* melt-quenched amorphous Zr0.44La0.31Al0.17Hf0.08Ox: ML-r2SCAN (remark: a learned potential made the glass) static dielectric constant 21.7
* melt-quenched amorphous Al0.61Ga0.32Ba0.07Ox: ML-r2SCAN (remark: a learned potential made the glass) static dielectric constant 9.7
* melt-quenched amorphous Al0.59Pb0.41Ox: ML-r2SCAN (remark: a learned potential made the glass) static dielectric constant 13.3
* amorphous Zr72Cu28 oxide: ML-r2SCAN (remark: a learned potential made the glass) static dielectric constant 22.5
* melt-quenched amorphous Nb0.56Ta0.27Hf0.17Ox: ML-r2SCAN (remark: a learned potential made the glass) static dielectric constant 20.3
* melt-quenched amorphous Sn0.66B0.34Ox: ML-r2SCAN (remark: a learned potential made the glass) static dielectric constant 11.5
* amorphous Na56In44 oxide: ML-r2SCAN (remark: a learned potential made the glass) static dielectric constant 11.8
* melt-quenched amorphous Si0.8H0.14Al0.06 (mass density 2.337 g cm⁻³): ML-r2SCAN (remark: a learned potential made the glass) static dielectric constant 16.2